# Properties predicted by machine learning for known or invented materials

With ML-r²SCAN, we obtain for DyNbGa (#62) a sunlight absorbed by an opaque piece of 44.7 %.

With ML-r²SCAN, we obtain for Zr4AuGeC2 (#187) a sunlight absorbed by an opaque piece of 45.3 %.

Calculations on CaTi3Pd6Pt18Rh3 (#166) with ML-r²SCAN yield a sunlight absorbed by an opaque piece of 29.5 %.

Calculations on Rh3CoSi2 (Pmc21) with ML-r²SCAN yield a sunlight absorbed by an opaque piece of 43.5 %.

Calculations on PdNaIr4 (#216) with ML-r²SCAN yield a sunlight absorbed by an opaque piece of 26.6 %.

Calculations on Ti2CuGa (#225) with ML-r²SCAN yield a sunlight absorbed by an opaque piece of 47.0 %.

With ML-r²SCAN, we obtain for Sr4Zn4Cu5Ir5Au2 (#164) a sunlight absorbed by an opaque piece of 42.0 %.

With ML-r2SCAN+rVV10, we obtain for Eu5Np10Ga6Sn3 (#123) a sunlight absorbed by an opaque piece of 46.4 %.

Calculations on TiPd5Ge2 (#139) with ML-r²SCAN yield a sunlight absorbed by an opaque piece of 39.3 %.

Calculations on Sr3Mg3Pd2Au (#77) with ML-r²SCAN yield a sunlight absorbed by an opaque piece of 32.3 %.

Calculations on Sr2Cd6In (#63) with ML-r²SCAN yield a sunlight absorbed by an opaque piece of 28.5 %.

With ML-r²SCAN, we obtain for LaFe3P (#129) a sunlight absorbed by an opaque piece of 44.8 %.

Calculations on Ba6ReO (#12) with ML-r2SCAN+rVV10 yield a sunlight absorbed by an opaque piece of 53.9 %.

Calculations on CaTiAs2 (#166) with ML-r²SCAN yield a sunlight absorbed by an opaque piece of 56.4 %.

With ML-r²SCAN, we obtain for NiPdAlSn (#119) a sunlight absorbed by an opaque piece of 39.5 %.

Calculations on Y3PdGe3Sn2 (#166) with ML-r²SCAN yield a sunlight absorbed by an opaque piece of 41.2 %.